Surrogate-model predictions

I4̄ Cu₂ZnSnSe₄(001)/Pm3̄m SrTiO₃(110) junction / ML-estimated r2SCAN+rVV10 / work of separation per unit area 0.74 J m⁻²
R3̄m RbSmS₂(0001)/P6₃/mmc WS₂(0001) junction / ML-estimated r2SCAN+rVV10 / work of separation per unit area 0.22 J m⁻²
P6₃mc MoN(101̄0)/Fd3̄m Ge(100) junction / ML-estimated r2SCAN+rVV10 (remark: this method failed a lab check: work of separation) / work of separation per unit area 2.07 J m⁻²
I4/m Ti5Se4(110) on Pnma BeAl2O4(100) / ML-estimated r2SCAN+rVV10 (remark: this method failed a lab check: work of separation) / work of separation per unit area 0.96 J m⁻²
Pnma Cr₃C₂(001)/I4̄2d CuInSe₂(103) junction / ML-estimated r2SCAN+rVV10 (remark: this method failed a lab check: work of separation) / work of separation per unit area 2.64 J m⁻²
Pnnm OsSb₂(010)/P3̄1m BaSb₂O₆(112̄0) junction / ML-estimated r2SCAN+rVV10 / work of separation per unit area 1.15 J m⁻²
I4/mmm Bi₂O₂Te(101)/Cmcm BaZnOS(110) junction / ML-estimated r2SCAN+rVV10 / work of separation per unit area 0.97 J m⁻²
P4₂/nmc HfO₂(001)/I4mm Pb₂ZrTiO₆(110) [perovskite (100)] junction / ML-estimated r2SCAN+rVV10 / work of separation per unit area 1.72 J m⁻²